Machine-learning estimates, not calculations

When a CaMg2Bi2(0001)/CoF2(101) stack is calculated with ML-estimated r2SCAN+rVV10, the work of separation W_sep is 0.88 J/m2.
We ran ML-estimated r2SCAN+rVV10 on a NbC(100)/Ti8C5(01-12) stack and found that its work of separation W_sep is 4.24 J/m2.
When a TiN(100)/SrAg5(0001) stack is calculated with ML-estimated r2SCAN+rVV10, the work of separation W_sep is 1.25 J/m2.
We ran ML-estimated r2SCAN+rVV10 on P21/c Sr2B2O5(101) on R-3m B6P(10-11) and found that its work of separation W_sep is 0.43 J/m2.
When a ThRh3(100)/HfSe3(001) stack is calculated with ML-estimated r2SCAN+rVV10 (remark: this method failed a lab check: work of separation), the work of separation W_sep is 2.13 J/m2.
When a Pd4Se(110)/Ta2B(101) stack is calculated with ML-estimated r2SCAN+rVV10, the work of separation W_sep is 5.3 J/m2.
When a V5Si3(100)/LaSn3(100) stack is calculated with ML-estimated r2SCAN+rVV10, the work of separation W_sep is 3.33 J/m2.
We ran ML-estimated r2SCAN+rVV10 on a NbIr(110)/Rh(110) stack and found that its work of separation W_sep is 5.58 J/m2.